Estimates for ideal, clean interfaces

Q: What does ML-estimated r²SCAN+rVV10 give for a film of monoclinic TiO(20-1) on cubic GeTe(100) (remark: this method failed a lab check: work of separation)?
A: The W<sub>sep</sub> is 1.7 J m-2.

Q: What does ML-estimated r²SCAN+rVV10 give for a film of cubic YPd<sub>3</sub>(110) on hexagonal LaGa<sub>2</sub>(10-12)?
A: The W<sub>sep</sub> is 3.08 J m-2.

Q: What does ML-estimated r²SCAN+rVV10 give for Pm-3m KMgF3(110) on Pnma NdRhO3(100)?
A: The W<sub>sep</sub> is 1.89 J m-2.

Q: What does ML-estimated r²SCAN+rVV10 give for a film of tetragonal La<sub>2</sub>BiO<sub>2</sub>(101) on trigonal MgCl<sub>2</sub>(0001) (remark: this method failed a lab check: work of separation)?
A: The W<sub>sep</sub> is 0.39 J m-2.

Q: What does ML-estimated r²SCAN+rVV10 give for a film of cubic ErMg(111) on rhombohedral Al<sub>2</sub>O<sub>3</sub>(01-12) (remark: this method failed a lab check: work of separation)?
A: The W<sub>sep</sub> is 2 J m-2.

Task: estimate the ML-estimated r²SCAN+rVV10 result for Pd(111) deposited on CuAl2-structured Ta<sub>2</sub>B(101) (remark: this method has passed no lab check, and failed one on pairs that react).
Answer: W<sub>sep</sub> 4.91 J m-2

Task: estimate the ML-estimated r²SCAN+rVV10 result for a film of rhombohedral YOF(0001) on orthorhombic InBr(010).
Answer: W<sub>sep</sub> 0.26 J m-2

Q: What does ML-estimated r²SCAN+rVV10 give for a film of cubic FeCo(110) on cubic ZnSe(111)B (remark: this method failed a lab check: work of separation)?
A: The W<sub>sep</sub> is 1.85 J m-2.

Task: estimate the ML-estimated r²SCAN+rVV10 result for a film of trigonal V<sub>6</sub>C<sub>5</sub>(0001) on hexagonal Ti(0001).
Answer: W<sub>sep</sub> 6.47 J m-2

Q: What does ML-estimated r²SCAN+rVV10 give for a film of tetragonal Zr<sub>3</sub>GeO<sub>8</sub>(001) on orthorhombic Sr<sub>3</sub>SiO(010)?
A: The W<sub>sep</sub> is 1.76 J m-2.

Q: What does ML-estimated r²SCAN+rVV10 give for a film of cubic Au(111) on tetragonal MgGeP<sub>2</sub>(101) (remark: this method failed a lab check: work of separation)?
A: The W<sub>sep</sub> is 1.55 J m-2.

Task: estimate the ML-estimated r²SCAN+rVV10 result for a film of cubic Au(100) on orthorhombic Sr<sub>2</sub>Sn(100) (remark: this method failed a lab check: work of separation).
Answer: W<sub>sep</sub> 1.95 J m-2

Task: estimate the ML-estimated r²SCAN+rVV10 result for Fm-3m Pb(111) on Im-3m W(111).
Answer: W<sub>sep</sub> 2.71 J m-2

Task: estimate the ML-estimated r²SCAN+rVV10 result for I41md NbP(001) on Fm-3m Al(100).
Answer: W<sub>sep</sub> 3.52 J m-2

Q: What does ML-estimated r²SCAN+rVV10 give for a film of tetragonal MnPd(110) on cubic Cu(111)?
A: The W<sub>sep</sub> is 3 J m-2.

Task: estimate the ML-estimated r²SCAN+rVV10 result for a film of cubic TiNiSn(110) on orthorhombic Sr<sub>3</sub>SiO(100).
Answer: W<sub>sep</sub> 1.57 J m-2

Q: What does ML-estimated r²SCAN+rVV10 give for Rh(001) deposited on BN(110) (zinc blende type) (remark: this method failed its lab check)?
A: The W<sub>sep</sub> is 2.5 J m-2.

Q: What does ML-estimated r²SCAN+rVV10 give for a film of tetragonal Y<sub>2</sub>BiO<sub>2</sub>(001) on orthorhombic WP<sub>2</sub>(010)?
A: The W<sub>sep</sub> is 2.35 J m-2.

Q: What does ML-estimated r²SCAN+rVV10 give for a film of orthorhombic V<sub>3</sub>B<sub>4</sub>(001) on cubic TbHg(110)?
A: The W<sub>sep</sub> is 3.23 J m-2.

Q: What does ML-estimated r²SCAN+rVV10 give for Al(001) on Pd2Si(11−21) (Fe2P structure) (remark: this method has passed no lab check, and failed one on pairs that react)?
A: The W<sub>sep</sub> is 2.71 J m-2.

Task: estimate the ML-estimated r²SCAN+rVV10 result for a film of cubic AlP(110) on cubic NaBr(100).
Answer: W<sub>sep</sub> 0.24 J m-2

Q: What does ML-estimated r²SCAN+rVV10 give for a film of hexagonal AlTi<sub>4</sub>N<sub>3</sub>(0001) on hexagonal Zr<sub>5</sub>Si<sub>3</sub>(0001)?
A: The W<sub>sep</sub> is 4.23 J m-2.

Q: What does ML-estimated r²SCAN+rVV10 give for a film of rhombohedral NaLuS<sub>2</sub>(10-14) on cubic SrTiO<sub>3</sub>(100)?
A: The W<sub>sep</sub> is 1.65 J m-2.

Task: estimate the ML-estimated r²SCAN+rVV10 result for a film of cubic FeCo(110) on cubic KTaO<sub>3</sub>(110) (remark: this method failed a lab check: work of separation).
Answer: W<sub>sep</sub> 1.41 J m-2